# Predictions of a model fitted to DFT for materials that may not exist (not first-principles results)

| compound | theory | valence offset (film less substrate) [eV] |
|---|---|---|
| tetragonal Sr2ZnN2 (001)/rock-salt KI (100) interface, lattice match 2 | ML-r2SCAN+rVV10 with HSE06 band edges | 2.86 |
| Fm-3m NaCl(100) on R-3c Ba3W2O9(11-20) | ML-r2SCAN+rVV10 with HSE06 band edges | -0.96 |